Formula	Symmetry	Case	Functional	Remark	Result
Pd₂Y₂B₂C	C2/m	(2 0 1̄)-oriented surface	ML-r2SCAN meta-GGA	-	work function 3.40 eV
amorphous Si22Ge11Se67	-	-	an ML model of a learned potential	-	mass density 3.27 g/cm³
amorphous N66Si16W13Ba5 oxide	-	-	ML-r²SCAN+rVV10	a learned potential made the glass	energy of formation -1.71 eV/atom
MnCa₂O₃	R32	-	ML-r²SCAN+U	without LO-TO splitting	highest optical phonon frequency at Γ 510 1/cm
Dy3Sc2Si10Os10	Pmn21	-	ML-r2SCAN meta-GGA	-	G 104 GPa
BiH₁₂C₁₄NO₂	P2₁/c	-	ML-r2SCAN meta-GGA	-	hole effective mass 4.0 m_e
HgBiO₂F	C2/c	(1 1 0)-oriented surface	ML-r²SCAN+D4	-	γ_surf 0.41 J m⁻²
Sn(100)/corundum-type In₂O₃(112̄0) interface	-	-	ML-r²SCAN+rVV10 with HSE06 band edges	-	n-type Schottky barrier height -0.65 eV